ML-DFT (r2SCAN) gives ordered Si₁.₅Ge₀.₅H₃ (space group I2₁3, no. 199) an electronic permittivity by r2SCAN of 3.5.
ML-r²SCAN+U and HSE06 predicts that Sr3CoSbO6 (space group C2/c) has an electronic permittivity of 3.8.
ML-DFT (r2SCAN) gives CeCdBr₆ (space group R-3, no. 148) an electronic permittivity by r2SCAN of 4.6.
ML-DFT (r2SCAN) predicts that Al₄Ag₄Se₆SO (space group I-4m2, no. 119) has an electronic permittivity of 5.8.
ML-DFT (r2SCAN) gives BaSrCaMgSi₂O₈ (space group P3m1, no. 156) an electronic permittivity by r2SCAN of 3.1.
ML-DFT (r2SCAN) predicts that Zn₂Sn₂S₃O₃ (space group R3m, no. 160) has an electronic permittivity of 5.6.
ML-hybrid DFT (HSE06) predicts that AcScNpO₆ (space group P-31c, no. 163) has an electronic permittivity of 3.9.
ML-DFT (r2SCAN) predicts that Na₃ScPu₂S₆ (space group C2/m, no. 12) has an electronic permittivity by r2SCAN of 5.6.
ML-DFT (r2SCAN) gives K2CoSe2 (space group Cmc21) an electronic permittivity by r2SCAN of 4.6.
ML-DFT (r2SCAN) gives HfZrCu₂Te₂Pd₂O₁₆ (space group P-1, no. 2) an electronic permittivity by r2SCAN of 6.1.
ML-hybrid DFT (HSE06) predicts that RbLiGe₃F₁₂ (space group Cmc2₁, no. 36) has an electronic permittivity of 2.1.
ML-DFT (r2SCAN) predicts that Ca₃Ta₂O₈ (space group C2/c, no. 15) has an electronic permittivity by r2SCAN of 3.6.
ML-r²SCAN and r²SCAN+rVV10 gives Sr₇Ca₁₀Zn₇Sb₁₄As₂ (space group Pm, no. 6) an electronic permittivity of 11.
ML-DFT (r2SCAN) predicts that GaNbO₄ (space group I4₁/a, no. 88) has an electronic permittivity of 5.2.
ML-hybrid DFT (HSE06) predicts that NdCd₃P₃ (space group P6₃/mmc, no. 194) has an electronic permittivity of 11.
ML-hybrid DFT (HSE06) gives CH3CoAg3O7P2 (space group P21/m) an electronic permittivity of 3.3.
ML-hybrid DFT (HSE06) gives Ba₃MgIrO₆ (space group P1, no. 1) an electronic permittivity of 4.4.
ML-hybrid DFT (HSE06) predicts that Cs₄Li₃TaAs₄ (space group I-42m, no. 121) has an electronic permittivity of 5.8.
ML-PBE0 gives BaScSiO₄F (space group C2/c, no. 15) an electronic permittivity of 3.1.
ML-r²SCAN+U and HSE06 gives CaAs₂O₆ (space group P-31m, no. 162) an electronic permittivity of 3.2.
ML-hybrid DFT (HSE06) predicts that AlZrO₄ (space group C2/c, no. 15) has an electronic permittivity of 4.0.
ML-HSE06, on the structure from r²SCAN+rVV10 predicts that CdGeSbP (space group Cc, no. 9) has an electronic permittivity in HSE06 of 13.
ML-DFT (r2SCAN) gives BaCaGdNbO₆ (space group P222, no. 16) an electronic permittivity of 4.4.
ML-DFT (r2SCAN) gives LaLuS3 (space group Pnma) an electronic permittivity of 6.7.